Surrogate-model predictions for known or invented materials (not simulated directly):

crystal, symmetry, functional, result
KHg(SeCN)3, P21/m, ML-r2SCAN, energy difference between the first and second conduction bands 0.18 eV
AlV8GaGeC4, P63mc, ML-r2SCAN, Im ε_inter at ħω = 1 eV 39.2
Mn3NiPd4, Fmmm, ML-r2SCAN, Fermi-level density of states 0.456 per eV per atom
YMgPt2Ga2, P-3m1, ML-r2SCAN, cohesive energy with SOC 4.59 eV/atom